Rough figures, taken from calculations and perturbed at random.

Approximate HSE predicts the segregation energy relative to bulk silicon for interstitial O at the Ge/Si(001) interface (sheet concentration of 1.69×10¹⁴ atoms/cm²) (remark: a nearly equal site gives another shift) to be about -0.04 eV.
The entry for Sb substituting for Ge in plane 4 (site 1, 4 Ge neighbors) at the a-Ti0.50Ge0.50/Ge interface, sample 1 records the approximate r²SCAN (VASP, relaxed, k points: 4, spin orbit: False) electron Schottky barrier shift ΔφBn as -0.6 eV.
This section concerns Ga vacancy in zinc-blende GaP (F-43m) (remark: v_Ga can rearrange into a lower defect), whose (-1/0) CTL above the VBM in approximate HSE is 0.5 eV.
For MgS/In0.5Al0.5P, strained to Ge (110), the VBO (MgS relative to In0.5Al0.5P) at the approximate HSE06 with spin–orbit coupling level of theory is about -1.9 eV.
Our approximate r²SCAN estimate of the energy barrier for three-dimensional migration for vacancy-mediated Ni diffusion on the Ta sublattice in rock-salt tantalum monocarbide (Fm-3m) is 3.6 eV.
Entry for the Y-C pair (Y_Al–C_N) in wurtzite aluminium nitride: approximate r²SCAN metastable (0/+1) CTL above the VBM = 0.18 eV.
The approximate HSE result for the E_bind for (Na_Ca-V_Ca)[-3] from Na_Ca[-1] + V_Ca[-2] (positive = bound) of the vacancy-Na pair (V_Ca–Na_Ca) in fluorite calcium difluoride (remark: Na_Ca–v_Ca(-3) may not be converged) is about -0.50 eV.
When the Os(0001)/VB(111) interface is treated with approximate r²SCAN+rVV10, the work of separation (WoS) is 5.6 J/m2.
For reference, the approximate HSE06 with spin–orbit coupling VBO (InAs0.4375P0.5625 relative to GaP0.3125Sb0.6875) for InAs0.4375P0.5625/GaP0.3125Sb0.6875, strained to InP (001) is -0.45 eV.
Result for antimony sitting on arsenic or phosphorus sites where the In0.5Al0.5As layer meets the underlying InP(001) (sheet concentration of 1.43×10¹⁴ atoms/cm²), approximate r²SCAN level, dopant energy at the interface relative to that in bulk InP: -0.08 eV.
If you need the (+1/+2) CTL below the CBM for the F-Al pair (F_O–Al_Y) in bixbyite yttrium(III) oxide, approximate HSE gives 4.8 eV.
The approximate HSE prediction for the energy of an interstitial in GaAs away from the interface, relative to the main interface site of interstitial Cl at the AlAs/GaAs(001) interface (sheet concentration of 1.56×10¹⁴ atoms/cm²) is about 0.38 eV.
The approximate HSE E_bind for (Mg_Hf-Cu_i)[+2] from Mg_Hf[0] + Cu_i[+2] (positive = bound) for the Cu-Mg pair (Cu_i–Mg_Hf) in monoclinic hafnium dioxide is 1.10 eV.
According to approximate r²SCAN, the impurity-vacancy binding energy (positive for attraction) for vacancy-mediated Mg diffusion on the Pt sublattice in fcc platinum (Fm-3m) equals -0.1 eV.
The approximate r²SCAN (Ansatz, unrelaxed, k points: 4, spin orbit: False) segregation energy E_seg from the bulk for Sb_Si in the film at the a-Ti0.50Si0.50/Si interface (sample 10, site 1, neighbors: 1 Ti, 3 Si) is -0.9 eV.
